Estimated by a model fitted to DFT

β′-TaRu (111) on top of triclinic Bi₄O₇ (010)
functional: ML-predicted r2SCAN+rVV10
remark: this method failed a lab check: work of separation
interfacial work of separation: 3.95 J/m^2

rhombohedral CuRhO₂ (011̄2) on top of tetragonal RbN₃ (001)
functional: ML-predicted r2SCAN+rVV10
interfacial work of separation: 0.95 J/m^2

Ir(001) on Ca-ended CaSnO3(010) (orthorhombic perovskite structure)
functional: ML-predicted r2SCAN+rVV10
remark: this method failed a lab check: a work of adhesion's change between two substrates
interfacial work of separation: 1.37 J/m^2

I-42d MgSiAs2(100) on Pmc21 AlGaN2(010) [wurtzite (10-10)]
functional: ML-predicted r2SCAN+rVV10
interfacial work of separation: 1.58 J/m^2

orthorhombic BaAg₂ (112) on top of orthorhombic VB (010)
functional: ML-predicted r2SCAN+rVV10
interfacial work of separation: 2.26 J/m^2

rhombohedral InSe (0001) on top of tetragonal AlInP₂ (100) [zincblende (110)]
functional: ML-predicted r2SCAN+rVV10
interfacial work of separation: 0.21 J/m^2

Pm-3m HfIr3(100) on I4/m Nb5Se4(110)
functional: ML-predicted r2SCAN+rVV10
interfacial work of separation: 2.89 J/m^2

Fm-3m InTe(111) on Cmcm VB(001)
functional: ML-predicted r2SCAN+rVV10
interfacial work of separation: 1.77 J/m^2

hexagonal Mo₂GaC (0001) on top of cubic LaPt₂ (110)
functional: ML-predicted r2SCAN+rVV10
interfacial work of separation: 3.78 J/m^2

cubic SrMg (111) on top of orthorhombic Sr₃GeO (010)
functional: ML-predicted r2SCAN+rVV10
remark: this method failed a lab check: work of separation
interfacial work of separation: 1.07 J/m^2

Pb(001) on CaF2(110) (fluorite structure)
functional: ML-predicted r2SCAN+rVV10
remark: this method failed a lab check: a work of adhesion's change between two substrates
interfacial work of separation: 0.3 J/m^2

hexagonal Pd₂Si (101̄0) on top of cubic Fe (110)
functional: ML-predicted r2SCAN+rVV10
interfacial work of separation: 3.82 J/m^2

rock-salt ErAs (100) on top of cubic CsAu (110)
functional: ML-predicted r2SCAN+rVV10
remark: this method failed a lab check: work of separation
interfacial work of separation: 0.64 J/m^2

tetragonal Ca₄Sb₂O (001) on top of CaFe2O4-type SrIn₂O₄ (001)
functional: ML-predicted r2SCAN+rVV10
interfacial work of separation: 1.02 J/m^2

CsCl-type SmRh (110) on top of hexagonal YB₂ (101̄1)
functional: ML-predicted r2SCAN+rVV10
interfacial work of separation: 2.66 J/m^2

B2 YAg (100) on top of orthorhombic Y₃TaO₇ (010)
functional: ML-predicted r2SCAN+rVV10
remark: this method failed a lab check: work of separation
interfacial work of separation: 1.57 J/m^2

cubic YIr₂ (110) on top of cubic KBr (110)
functional: ML-predicted r2SCAN+rVV10
remark: this method failed a lab check: work of separation
interfacial work of separation: 0.74 J/m^2

hcp Er (101̄0) on top of tetragonal Ba₂HfS₄ (001)
functional: ML-predicted r2SCAN+rVV10
remark: this method failed a lab check: work of separation
interfacial work of separation: 1.19 J/m^2

tetragonal Hf₂Ge (101) on top of tetragonal Y₂BiO₂ (103)
functional: ML-predicted r2SCAN+rVV10
interfacial work of separation: 1.73 J/m^2

cubic HfN (100) on top of rhombohedral RbHoSe₂ (101̄4)
functional: ML-predicted r2SCAN+rVV10
remark: this method failed a lab check: work of separation
interfacial work of separation: 1.01 J/m^2

trigonal Ni₂In₃ (011̄1) on top of orthorhombic Hf₃AlN (010)
functional: ML-predicted r2SCAN+rVV10
interfacial work of separation: 3.3 J/m^2

orthorhombic V₆Si₅ (010) on top of body-centered tetragonal In (110)
functional: ML-predicted r2SCAN+rVV10
interfacial work of separation: 1.89 J/m^2

YVO₄ (110) with an Al (111) overlayer
functional: ML-predicted r2SCAN+rVV10
remark: this method failed a lab check: a work of adhesion's change between two substrates
interfacial work of separation: 0.81 J/m^2

monoclinic PbTi₃O₇ (101) on top of cubic PbSe (111)
functional: ML-predicted r2SCAN+rVV10
interfacial work of separation: 0.4 J/m^2